compound & space group & theory & remark & result \\
\hline
melt-quenched amorphous Ge–Te–Se (50 at.% Ge, 37 at.% Te and 13 at.% Se) & - & ML-r2SCAN with HSE06's shift & a learned potential made the glass; this method failed a lab check & estimated optical gap E_opt from Tauc extrapolation 0.41 eV \\
Cs₄PuF₁₀ & P4/m, tetragonal & ML-r2SCAN & - & estimated VBM–CBM gap 0.98 eV \\
amorphous Si47Ta27Y26 oxynitride with 30% N & - & ML-r2SCAN & a learned potential made the glass & estimated band gap (tail states included) 2.90 eV \\
Y4B & P21/m & ML-r2SCAN & - & elastic shear modulus 26.8 GPa \\
Ga₅As₃Te₃ & Pmm2, orthorhombic & ML-r2SCAN+rVV10 & without LO-TO splitting & highest optical phonon frequency at Γ 273 cm⁻¹ \\
Yb₃Bi₆PbCl₃O₁₄ & P1̄, triclinic & ML-r2SCAN & - & effective mass of holes 5.4 mₑ \\
a-Ba–Pd–Ti–Mg (36 at.% Ba, 28 at.% Pd, 25 at.% Ti and 11 at.% Mg) & - & ML-r2SCAN & a learned potential made the glass & ΔE_form -0.22 eV per atom \\
SnGe₂Te₃ & C2, monoclinic & ML-r2SCAN+rVV10 & - & estimated VBM–CBM gap 0.31 eV \\
CdNi electrode on a-Al₂O₃ & - & ML-r2SCAN & a learned potential made the glass & work of separation with slabs frozen at the interface geometry 0.61 J m⁻² \\
Mn₅Al₆Ga₄Ni₅(112̄3) surface & R3̄m, rhombohedral & ML-r2SCAN+rVV10 & - & WF 4.41 eV \\
In₀.₁₂₅Ga₀.₈₇₅As₀.₅₆₂₅P₀.₄₃₇₅/Ge heterostructure (substrate: GaAs(001)) & - & ML-HSE06+SOC & this method failed a lab check & VBM of the first layer relative to the second layer -0.71 eV \\
amorphous Ge30Al19Te51 & - & ML-r2SCAN+D3 & a learned potential made the glass & energy of formation per atom -0.14 eV per atom \\
Tb₂GeO₅ & Pnma, orthorhombic & ML-r2SCANh & - & ε(0) 12.3 \\
a-Ga₂Zr₂O₇/4H-SiC & - & ML-r2SCAN with hybrid band edges & a learned potential made the glass; this method failed a lab check & conduction-edge offset (insulator relative to the semiconductor) 0.22 eV \\
VTe₂ contact to ML arsenene & - & ML-r2SCAN+rVV10 & - & unrelaxed interfacial cleavage energy 0.26 J m⁻² \\
NiRh2Te4 & C2/m & ML-r2SCAN & - & Drude plasma frequency 2.70 eV \\